Machine-learning estimates, not calculations

{"compound": "cubic ZrN (100) on top of tetragonal WSi2 (001)", "method": "ML-estimated r²SCAN+rVV10", "work of separation (WoS) [J/m^2]": 3.2}
{"compound": "fcc Ni (100) on top of cubic BeS (110)", "method": "ML-estimated r²SCAN+rVV10", "remark": "this method failed a lab check: work of separation", "work of separation (WoS) [J/m^2]": 1.7}
{"compound": "Pm-3m LaPb3(111) on Pm-3n V3Sn(111)", "method": "ML-estimated r²SCAN+rVV10", "work of separation (WoS) [J/m^2]": 2.4}
{"compound": "Fm-3m PaAs(100) on Pn-3m Cu2O(110)", "method": "ML-estimated r²SCAN+rVV10", "remark": "this method failed a lab check: work of separation", "work of separation (WoS) [J/m^2]": 2.3}
{"compound": "fcc Cu (100) on top of rhombohedral RbTbSe2 (0001)", "method": "ML-estimated r²SCAN+rVV10", "remark": "this method failed a lab check: work of separation", "work of separation (WoS) [J/m^2]": 0.4}
{"compound": "cubic CoAl (110) on top of bcc Nb (110)", "method": "ML-estimated r²SCAN+rVV10", "work of separation (WoS) [J/m^2]": 4.5}
{"compound": "Pm-3n W(110) on I4/mmm OsAl2(101)", "method": "ML-estimated r²SCAN+rVV10", "remark": "this method failed a lab check: work of separation", "work of separation (WoS) [J/m^2]": 4.5}
{"compound": "pyrite-type RuTe2 (100) on top of scheelite CaWO4 (101)", "method": "ML-estimated r²SCAN+rVV10", "work of separation (WoS) [J/m^2]": 0.3}
{"compound": "fluorite-type PtIn2 (111) on top of tetragonal MgF2 (100)", "method": "ML-estimated r²SCAN+rVV10", "remark": "this method failed a lab check: work of separation", "work of separation (WoS) [J/m^2]": 0.3}
{"compound": "Pnnm PtGe2(101) on P6/mmm TaB2(10-12)", "method": "ML-estimated r²SCAN+rVV10", "work of separation (WoS) [J/m^2]": 3.1}
{"compound": "hexagonal AuSn (0001) on top of hexagonal V2AlC (0001)", "method": "ML-estimated r²SCAN+rVV10", "work of separation (WoS) [J/m^2]": 3.2}
{"compound": "cubic Ca (110) on top of bcc Cr (100)", "method": "ML-estimated r²SCAN+rVV10", "work of separation (WoS) [J/m^2]": 1.6}
{"compound": "cubic HfRu (110) on top of half-Heusler TmNiSb (110)", "method": "ML-estimated r²SCAN+rVV10", "remark": "this method failed a lab check: work of separation", "work of separation (WoS) [J/m^2]": 3.4}
{"compound": "L12 HfIr3 (111) on top of rhombohedral GaF3 (0001)", "method": "ML-estimated r²SCAN+rVV10", "remark": "this method failed a lab check: work of separation", "work of separation (WoS) [J/m^2]": 2.4}
{"compound": "Pnnm InS(010) on R-3m RbPrSe2(0001)", "method": "ML-estimated r²SCAN+rVV10", "work of separation (WoS) [J/m^2]": 0.4}
{"compound": "Hf (0001) on a ZrO2 (110) (polar orthorhombic hafnia structure) substrate", "method": "ML-estimated r²SCAN+rVV10", "remark": "this method failed a lab check: a work of adhesion's change between two substrates", "interfacial cleavage energy [J/m^2]": 2.4}
{"compound": "cubic HfN (100) on top of cubic YH2 (111)", "method": "ML-estimated r²SCAN+rVV10", "work of separation (WoS) [J/m^2]": 1.7}
{"compound": "P42/mnm RuO2(100) on F-43m BP(110)", "method": "ML-estimated r²SCAN+rVV10", "remark": "this method failed a lab check: work of separation", "work of separation (WoS) [J/m^2]": 4.7}
{"compound": "CsCl-type TmTl (110) on top of tetragonal CoSn2 (110)", "method": "ML-estimated r²SCAN+rVV10", "work of separation (WoS) [J/m^2]": 1.9}
{"compound": "cubic TiN (100) on top of tetragonal Ti5Si4 (001)", "method": "ML-estimated r²SCAN+rVV10", "work of separation (WoS) [J/m^2]": 2.5}
{"compound": "I4/mcm CoSn2(100) on P-6m2 MoP(10-10)", "method": "ML-estimated r²SCAN+rVV10", "work of separation (WoS) [J/m^2]": 1.5}
{"compound": "P63/mmc Nb2AlC(0001) on P63/mcm Y5Ge3(0001)", "method": "ML-estimated r²SCAN+rVV10", "work of separation (WoS) [J/m^2]": 3.2}
{"compound": "P6/mmm LaGa2(0001) on P-3m1 Nd2O3(0001)", "method": "ML-estimated r²SCAN+rVV10", "remark": "this method failed a lab check: work of separation", "work of separation (WoS) [J/m^2]": 1.2}
{"compound": "Os (0001) on a Ca-terminated CaSnO3 (010) (orthorhombic perovskite structure) substrate", "method": "ML-estimated r²SCAN+rVV10", "remark": "this method failed a lab check: a work of adhesion's change between two substrates", "interfacial cleavage energy [J/m^2]": 1}
{"compound": "fcc Al (100) on top of trigonal NiTe2 (0001)", "method": "ML-estimated r²SCAN+rVV10", "work of separation (WoS) [J/m^2]": 0.9}
{"compound": "R-3m KTbS2(10-14) on P4mm BaTiO3(110)", "method": "ML-estimated r²SCAN+rVV10", "work of separation (WoS) [J/m^2]": 0.8}
{"compound": "tetragonal TiAl (101) on top of tetragonal Pd4Se (110)", "method": "ML-estimated r²SCAN+rVV10", "work of separation (WoS) [J/m^2]": 4.6}
{"compound": "hexagonal Tc (10-10) on top of rhombohedral ZnSnF6 (11-20)", "method": "ML-estimated r²SCAN+rVV10", "remark": "this method failed a lab check: work of separation", "work of separation (WoS) [J/m^2]": 1.1}
{"compound": "bcc Cs (110) on top of orthorhombic AlInN2 (110) [wurtzite (10-10)]", "method": "ML-estimated r²SCAN+rVV10", "remark": "this method failed a lab check: work of separation", "work of separation (WoS) [J/m^2]": 1}
{"compound": "cubic LaZn (110) on top of bcc Mo (111)", "method": "ML-estimated r²SCAN+rVV10", "work of separation (WoS) [J/m^2]": 3.2}
{"compound": "hexagonal LaGa2 (10-11) on top of orthorhombic ZrPtGe (100)", "method": "ML-estimated r²SCAN+rVV10", "work of separation (WoS) [J/m^2]": 2.4}
{"compound": "rhombohedral LaAlO3 (0001) on top of rhombohedral CsICl2 (01-12)", "method": "ML-estimated r²SCAN+rVV10", "work of separation (WoS) [J/m^2]": 0.4}